We used a machine-learned model to estimate what the named method would give for every value below; these are not calculations or measurements. Some random noise has been added.

The ML-predicted r2SCAN meta-GGA number for the relaxed work of separation (cost per unit area of detaching the film, with the impurity on the more favourable face) of Mo$_2$C (111) coated with Li (110), with a sheet density of 7.1e14 B atoms per cm² at the boundary (remark: not checked against measurements) is 2.9 J m-2.
The table lists the ML-predicted r2SCAN meta-GGA segregation energy for the Ni_i defect at the interface between WSi$_2$ and SiGe (100) (remark: an idealized interface) as -1.7 eV.
As for Au in an interstitial position neighboring a Pd substitutional on Si (Auᵢ–Pd_Si) in zinc blende Si₀.₅Ge₀.₅ (F4̄3m, No. 216, an ordered alloy), the binding energy (positive if they attract) (between neutral defects) with ML-predicted HSE06 hybrid DFT comes out at 1.8 eV.
When Cd (0001) on CoSi (110) with P at an areal density of 7.4 nm^-2 where the two meet (remark: not checked against measurements) is treated with ML-predicted r2SCAN meta-GGA, the work of separation (relaxed separated slabs minus the joined interface, per unit area, with the impurity on its preferred side) is about 0.6 J m-2.
Method: ML-predicted r2SCAN meta-GGA; property: work of adhesion (energy per area to part the interface into relaxed surfaces, leaving the impurity where the energy is lower); structure: 4H-type SiC (11$\bar{2}$0) covered first with O at 1/4 monolayer coverage and then with Cu (001) (remark: not checked against measurements); value: about 2.2 J m-2.
Going by ML-predicted HSE06 hybrid DFT, the binding energy (positive if they attract) (between neutral defects) for a vacancy of O next to Hf on Sn's site in rutile SnO2 (P42/mnm) should be about -0.10 eV.
The value we adopt for the ML-predicted HSE06 hybrid DFT binding energy (positive if they attract) (between neutral defects) of a complex of a nickel interstitial and a boron interstitial in zinc-blende SiC is about 1.7 eV.
The ML-predicted HSE06 hybrid DFT value of the pair binding energy (neutral defects, positive means attraction) for rhenium incorporated on the indium sublattice paired with barium incorporated on the indium sublattice in zincblende InP (F-43m) is 1.15 eV.
This section concerns the amorphous Ho$_{0.7}$Si$_{0.3}$O$_{1.41}$N$_{0.16}$/Ge (100) interface with substitutional Zn on the Ge site (remark: an idealized interface; a learned potential made the glass), whose best-site segregation energy in ML-predicted r2SCAN meta-GGA is about 0.26 eV.
With exchange and correlation described by ML-predicted r2SCAN+rVV10, the relaxed separation work for an interface holding P at a dose of 2.9e14 cm^-2 between Au (001) and MoB$_2$ (10$\bar{1}$4) (remark: this method has passed no lab check, and failed one on pairs that react) is 2.3 J m-2.
Modelling the dopant-decorated vacancy NBiV in diamond-cubic Ge with ML-predicted HSE06 hybrid DFT, one finds that the overall cluster binding energy (all species neutral, positive when more stable than the fully separated parts) is about 3.4 eV.
For reference, the ML-predicted HSE06 hybrid DFT pairing energy (positive = bound) for neutral defects for Cd on Ga's site next to interstitial Ti in zinc-blende GaP (F-43m) is 2.5 eV.
In the case of the GdSi (FeB type)/SiGe (100) heterointerface hosting the Sn_Si substitutional defect (remark: an idealized interface), the segregation energy per dopant atom from ML-predicted r2SCAN meta-GGA is -1.0 eV.
The table lists the ML-predicted HSE06 hybrid DFT total binding energy (energy released on assembling the neutral cluster from isolated neutral defects) for the As3MgV cluster in silicon-I as 7.53 eV.
